Machine-learning estimates

When Mg1 Nd2 O6 Sn1 [P2_1/c] is calculated with ML-DFT-r2SCAN, the conduction-band effective mass is 0.53 mₑ. We ran ML-r2SCAN+rVV10 on C30H12F6P2O2Te4 [P-1] and found that its conduction-band effective mass is 3.5 mₑ. We ran ML-r2SCAN+rVV10 on RbAtBr4 [Cm] and found that its conduction-band effective mass is 0.87 mₑ. When Mo3 O12 Rb2 Se1 [P4_2bc] is calculated with ML-DFT-r2SCAN, the conduction-band effective mass is 4.8 mₑ. When Al1 F6 Ga1 [Pn-3] (carriers: electrons) is calculated with ML-HSE06 with spin-orbit coupling where it matters, the conduction-band effective mass is 0.57 mₑ. We ran ML-r2SCAN+rVV10 on Au3 Ba4 Cu1 La4 Te12 [P2_1/m] and found that its conduction-band effective mass is 0.52 mₑ. When F10 Hf2 O2 Rb4 [C2/m] is calculated with ML-r2SCAN+rVV10, the conduction-band effective mass is 9.7 mₑ. We ran ML-DFT-r2SCAN on La1 O4 V1 [P6_222] and found that its conduction-band effective mass is 2.38 mₑ. When K6 O1 Te2 [Immm] is calculated with ML-r2SCAN+rVV10, the conduction-band effective mass is 0.34 mₑ. When Ba1 Ca1 O4 [P2_12_12_1] is calculated with ML-r2SCAN+U, the conduction-band effective mass is 1.69 mₑ. When La4 O38 Te7 Zn7 [C2/c] is calculated with ML-r2SCAN+rVV10, the conduction-band effective mass is 2.67 mₑ. When C2 Ga3 O5 Sc3 [P6_3/mmc] is calculated with ML-DFT-r2SCAN, the conduction-band effective mass is 0.57 mₑ. When Cs3 Sb5 Sn1 Zn3 [P-1] is calculated with ML-r2SCAN+rVV10, without spin-orbit coupling, over all directions, the conduction-band effective mass is 0.49 mₑ. We ran ML-DFT-r2SCAN on As1 Mg3 O16 S3 Y1 [P-4m2] and found that its conduction-band effective mass is 0.66 mₑ. When Al3 Ba3 Fr1 H4 Sn3 [P3m1] is calculated with ML-DFT-r2SCAN, the conduction-band effective mass is 0.34 mₑ. When Ac2 Fe1 O6 Ti1 [Pm] is calculated with ML-r2SCAN+U, the conduction-band effective mass is 2.28 mₑ. When Bi1 Br6 Cr1 [C2] is calculated with ML-r2SCAN+U+rVV10, the conduction-band effective mass is 5.0 mₑ. We ran ML-r2SCAN+U on Al4 Co1 Mn3 Na4 O12 [P2] and found that its conduction-band effective mass is 0.61 mₑ. We ran ML-DFT-r2SCAN on O4 Rb1 Re1 [P-4m2] and found that its conduction-band effective mass is 3.7 mₑ. We ran ML-DFT-r2SCAN on Ba1 O8 Pd1 W2 [P-3] and found that its conduction-band effective mass is 17.2 mₑ. When Ag1 Al3 O12 Si3 Tl2 [Cc] is calculated with ML-DFT-r2SCAN, the conduction-band effective mass is 1.07 mₑ. We ran ML-r2SCAN+rVV10 on Be1 Rb1 Sc1 Se3 [Cmcm] and found that its conduction-band effective mass is 0.81 mₑ. When S5 Sc2 Sn1 [P2_1] is calculated with ML-r2SCAN, without spin-orbit coupling, over all directions, the conduction-band effective mass is 0.81 mₑ. When Cs1 Cu1 S4 Tm2 [Cmc2_1] is calculated with ML-r2SCAN+rVV10, the conduction-band effective mass is 0.60 mₑ. We ran ML-r2SCAN+rVV10 on Ca1 Cl8 Li2 Pu1 [P-1] and found that its conduction-band effective mass is 22.3 mₑ. When Al7 Te10 [R32] is calculated with ML-r2SCAN+rVV10, the conduction-band effective mass is 1.28 mₑ. We ran ML-r2SCAN+rVV10 on Mn1 Te2 Zn1 [Pnma] and found that its conduction-band effective mass is 1.22 mₑ. We ran ML-r2SCAN+rVV10 on Cl5 Cs2 Pu1 [Pnma] and found that its conduction-band effective mass is 22.4 mₑ. We ran ML-DFT-r2SCAN on F22 In2 Ir3 K3 Pd3 [P-1] and found that its conduction-band effective mass is 12.8 mₑ. We ran ML-DFT-r2SCAN on C1 S1 Y2 [R3m] and found that its conduction-band effective mass is 0.31 mₑ. When C21H12ClN3O [P-1] is calculated with ML-r2SCAN+rVV10, the conduction-band effective mass is 6.0 mₑ. We ran ML-DFT-r2SCAN on Gd11La5O24 [C2] and found that its conduction-band effective mass is 0.68 mₑ.